Estimated by a model fitted to DFT

| Crystal | Symmetry | Case | Method | Result |
|---|---|---|---|---|
| orthorhombic Si2N2O | - | 1NN complex of a single Ni atom replacing Si with a vacant N site | surrogate HSE06 | energy lowering upon pairing, Ni_Si(-1) + v_N(+1) → Ni_Si–v_N(0) 2.91 eV |
| HfO2 | Pca21 | complex of a N atom occupying an O site and Sc substituting for Hf | ML-HSE06 | binding energy (positive if they attract) (N_O(+3) + Sc_Hf(-1) → N_O–Sc_Hf(+2)) 0.98 eV |